Formula & Theory & Interfacial energy γ [J/m²] \\
\hline
Y5Ge3 on AlN(0001) & ML-DFT (r2SCAN) & 1.53 \\